Ba7Ge2NbN9 in P21/m, neutral Nb vacancy, Nb-rich | ML-r²SCAN | unrelaxed formation energy: 13.3 eV
Cu2Nb2O7 in C2/m | ML-r²SCAN | minimum lattice thermal conductivity: 1.07 W/(m K)
CaPdIn in No. 146 | ML-r²SCAN | daylight through a 10 nm film: 35.7 %
Rb2CuCl4 in Cmce | ML-r2SCAN+U+rVV10 | highest phonon frequency: 312 cm-1